ML-r²SCAN predicts that the Ga2AsP (001)–ScGe interface has an interfacial energy γ of -0.26 J m-2.
ML-r²SCAN gives the AlN (0001)–Be5Au interface an interfacial energy γ of 1.36 J m-2.
ML-r²SCAN gives the InAlAs2 (001)–OsB2 interface an interfacial energy γ of 1.71 J m-2.
ML-r²SCAN predicts that HfGe on Ga2AsSb(110) has an interfacial energy γ of 0.78 J m-2.
ML-r²SCAN gives the Cd2SeTe (001)–NbIr interface an interfacial energy γ of 0.98 J m-2.
ML-r²SCAN predicts that the β-Ga2O3 (001)–BaSi6 interface has an interfacial energy γ of -1.95 J m-2.
ML-r²SCAN predicts that the diamond (110)–TiNi3 interface has an interfacial energy γ of 3.84 J m-2.
ML-r²SCAN gives the AlAs (110)–Pd5In3 interface an interfacial energy γ of 0.77 J m-2.
ML-r²SCAN predicts that the CdZnTe2 (001)–RuSb interface has an interfacial energy γ of 0.75 J m-2.
ML-r²SCAN gives the InP (001)–YB2 interface an interfacial energy γ of 0.02 J m-2.
ML-r²SCAN predicts that the CdS (0001)–VPt2 interface has an interfacial energy γ of 1.15 J m-2.
ML-r²SCAN predicts that the β-Ga2O3 (001)–ZrB2 interface has an interfacial energy γ of -0.32 J m-2.